Surrogate-model predictions

Formula  Method  Remark  W_sep [J/m²]
Fm-3m MnS(100) on Fm-3m SrTe(100)  estimated r²SCAN+rVV10  -  0.51
Pd7Se4(010) [P21212] on a TiAl3(112) [I4/mmm] substrate  estimated r²SCAN+rVV10  -  2.98
Cmc21 K2S3(010) on C2/c LuNbO4(010)  estimated r²SCAN+rVV10  -  0.61
ThN(100) [Fm-3m] on a LiO(10-12) [P63/mmc] substrate  estimated r²SCAN+rVV10  this method failed a lab check: work of separation  6.52